Estimates, from a fitted model

For each compound: ML-estimated Youngs modulus [gigapascals]; ML-estimated bulk modulus [GPa]; ML-estimated formation energy [eV/atom]; ML-estimated Debye temperature [kelvins]
Zr0.9Cd0.1 110 90 -0.10 275
Mo5Si0.95Sb0.05B2 380 277 -0.41 508
Nb1.9Co1.1 210 210 -0.12 365
Ni0.93Cr0.07 230 197 0.01 464
Ta0.14Fe0.86 230 168 -0.06 406
Zr2Ba3Se7 65 56 -1.94 224
Sn2EuSi2 77 59 -0.40 249
Ni0.76Mn0.24 220 164 -0.16 449